Formula & Space group & Case & Method & Work function [eV] \\
\hline
VZr2B & No. 63 & (010) face & ML-r²SCAN & 3.69 \\
K6Bi5Te7 & No. 21 & (010) face & ML-r2SCAN+rVV10 & 3.44 \\
Se3GaO & No. 63 & (001) face & ML-r²SCAN & 5.63 \\
aluminum (Al) & No. 229 & (321) face & ML-r²SCAN & 4.14 \\
Nb3MoMn8 & P3m1 & (10-12) surface & ML-r2SCAN+rVV10 & 4.13 \\
Y4NiCu3 & No. 65 & (201) face & ML-r²SCAN & 3.19 \\
LaRu2As2 & No. 129 & (100) face & ML-r2SCAN+rVV10 & 3.96 \\
Sr2PdPtBi4 & Amm2 & (001) surface & ML-r²SCAN & 3.78 \\
Sr3Ga2Al3 & No. 189 & (0001) face & ML-r²SCAN & 2.83 \\
La3RhPt8 & No. 166 & (0001) face & ML-r²SCAN & 3.04 \\
Y6NiSn2N & Pnma & (101) surface & ML-r2SCAN+rVV10 & 3.38 \\
Mn6Ni7 & No. 166 & (01-12) face & ML-r²SCAN & 4.30 \\
Mg2Al9Pd2Rh10 & P3m1 & (01-11) surface & ML-PBEsol & 4.44 \\
AuTeO4 & No. 65 & (112) face & ML-r2SCAN+rVV10 & 6.09 \\
La3B2N4 & No. 71 & (011) face & ML-PBEsol & 2.33 \\
BaPt3Zn2 & Cmmm & (041) surface & ML-r2SCAN+rVV10 & 3.53 \\
Ti3Ag & No. 194 & (0001) face & ML-r²SCAN & 4.25 \\
Ta3CrNi4S8 & No. 42 & (110) face & ML-r²SCAN & 4.78 \\
Hf2Zn & No. 139 & (101) face & ML-r²SCAN & 3.82 \\
Y2Pt9Sb & No. 123 & (110) face & ML-r²SCAN & 4.48 \\
LuCr5C6 & No. 12 & (131) face & ML-r²SCAN & 4.04 \\
AuZn2 & No. 225 & (100) face & ML-r²SCAN & 4.26 \\
V5Pd3 & No. 140 & (211) face & ML-r²SCAN & 4.18 \\
La2Os & No. 62 & (100) face & ML-r²SCAN & 2.50 \\